crystal	symmetry	method	birefringence
Mn3Mg3TeO14P2	P321	ML-r2SCAN	0.043
TcRbO3S	P2_1/c	ML-HSE06	0.126
KScZr2O6	C2/c	ML-r2SCAN	0.079
As4V2O11	Cm	ML-HSE06	0.212
CaZn2TeO6	R3	ML-r2SCAN	0.036
ordered Bi2Te1.5S1.5	Cm	ML-r2SCAN and r2SCAN+rVV10	0.978
Bi3Al3GdBO12	R-3	ML-r2SCAN	0.037
BeSrRb2H6	P-1	ML-HSE06	0.021
Sr2VSbO6	Fm-3m	ML-HSE06	0.006
GaCdAsS	Cc	ML-r2SCANh, of the electrons alone, at long wavelengths	0.063
CuNi4O5	P-1	ML-r2SCAN+U and HSE06	0.109
MgIrF6	R-3	ML-HSE06	0.014
La5O2NSe4	C2/m	ML-HSE06	0.073
Ba3As2P	P-62m	ML-HSE06	0.491
NpNa2K3O6	Cmce	ML-HSE06	0.022
Y2Sr2O5	P2_1/c	ML-HSE06	0.040
InZnAsSe3	Pmn2_1	ML-r2SCAN and r2SCAN+rVV10	0.248
ordered Mg0.5Zn0.5Te0.25Se0.5S0.25	Cmcm	ML-r2SCAN and r2SCAN+rVV10	0.079
Pb9Mn3Lu4O18	Imma	ML-r2SCAN	0.105
zinc silicon diphosphide	I-42d	ML-r2SCAN	0.015
LiMg3NiO5	Cm	ML-r2SCAN	0.306
Ag6CuCrBr2F9	C2	ML-r2SCAN and HSE06	0.110
BiB3S6	R-3c	ML-HSE06, on the structure from r2SCAN, of the electrons alone, at long wavelengths	0.650
ordered SnSe1.5S0.5	Cm	ML-r2SCAN and r2SCAN+rVV10	0.520
GaTlYKO5	C222	ML-r2SCAN	0.079
Pb2Mo2Cd2Ti3O16	P1	ML-r2SCANh, of the electrons alone, at long wavelengths	0.079
Mo3IrLiO8	P6_3mc	ML-HSE06	0.434
BaNbF5	C2/c	ML-HSE06	0.041
ZnFe2P2O10H2	P2_1/c	ML-HSE06	0.052
CaCs2H4	I4/mmm	ML-r2SCAN	0.017
InSi8Ag8Bi7Se32	I-4	ML-r2SCAN and r2SCAN+rVV10	0.068
Al2InAs3	Cc	ML-r2SCANh, of the electrons alone, at long wavelengths	0.019